Q: What does ML-r2SCAN+rVV10 give for the (101) surface of ZnSr3O4 (I4/mmm)?
A: The ionization energy is 3.83 eV.

Q: What does ML-r2SCAN+rVV10 give for the (0001) surface of AgGaGe2O6 (R-3)?
A: The ionization energy is 5.28 eV.

Task: estimate the ML-r2SCAN+rVV10 result for the (100) surface of Ag2K3RbSb2 (Pm).
Answer: ionization energy 2.13 eV

Q: What does ML-r²SCAN give for the (11-20) surface of WZnSiN4 (R3m)?
A: The ionization energy is 5.32 eV.